AgAu3Ba2Sn4 [P-4m2, #115] by ML-r2SCAN, quasi-harmonic to first order => average linear CTE at 300 K (r2SCAN) 16.5 10⁻⁶/K
Rb2Na2Ga5B5O17 [Pnn2] by ML-r2SCAN+rVV10, quasi-harmonic to first order => average linear CTE at 300 K (r2SCAN) 9.1 10⁻⁶/K
Cu2FeIr6Rh3 [Pmmn, #59] by ML-r2SCAN meta-GGA => average linear thermal expansivity at T = 300 K 8.2 10⁻⁶/K
SrCaGe4 [Immm] by ML-r2SCAN meta-GGA => average linear thermal expansivity at T = 300 K 19.9 10⁻⁶/K
InLu3O [Pm-3m, #221] by ML-r2SCAN, quasi-harmonic to first order => average linear CTE at 300 K (r2SCAN) 11.5 10⁻⁶/K
GeIr3Y4 [Pmm2, #25] by ML-r2SCAN, quasi-harmonic to first order => average linear CTE at 300 K (r2SCAN) 10.3 10⁻⁶/K
Zr3Al11Zn3Ge5 [C2/m] by ML-r2SCAN, quasi-harmonic to first order => average linear CTE at 300 K (r2SCAN) 13.9 10⁻⁶/K
Co7Fe [Fm-3m, #225] by ML-r2SCAN meta-GGA => average linear thermal expansivity at T = 300 K 9.8 10⁻⁶/K
La2O3 [C2/m] by ML-r2SCAN meta-GGA => average linear thermal expansivity at T = 300 K 9.9 10⁻⁶/K
Ge6HoPd6 [Immm, #71] by ML-r2SCAN, quasi-harmonic to first order => average linear CTE at 300 K (r2SCAN) 13.9 10⁻⁶/K
trizinc bis(orthophosphate) [P2_1/c, #14] by ML-r2SCAN meta-GGA => average linear thermal expansivity at T = 300 K 7.3 10⁻⁶/K
BiCNY3 [P-3m1, #164] by ML-r2SCAN, quasi-harmonic to first order => average linear CTE at 300 K (r2SCAN) 9.7 10⁻⁶/K
ordered ScGe0.5Si1.5 [Pmma, #51] by ML-r2SCAN, quasi-harmonic to first order => average linear CTE at 300 K (r2SCAN) 11.2 10⁻⁶/K
C4MnMoPTa [I4/mmm, #139] by ML-r2SCAN, quasi-harmonic to first order => average linear CTE at 300 K (r2SCAN) 6.5 10⁻⁶/K
TlCr2RhO8 [P63mc] by ML-r2SCAN meta-GGA => average linear thermal expansivity at T = 300 K 10.9 10⁻⁶/K
Ga4HfTi2 [P-42m, #111] by ML-r2SCAN, quasi-harmonic to first order => average linear CTE at 300 K (r2SCAN) 11.1 10⁻⁶/K